Values estimated by a neural network

Calculations on a B1 KF (100)/wurtz-stannite AgCd2GaS4 (100) stack with ML-r2SCAN+rVV10 with HSE06 band edges yield a valence band offset (film relative to the substrate) of -3.04 eV.

Calculations on a hexagonal MoTe2 (0001)/orthorhombic In4Se3 (100) stack with ML-r2SCAN+rVV10 with HSE06 band edges yield a valence band offset (film relative to the substrate) of -0.36 eV.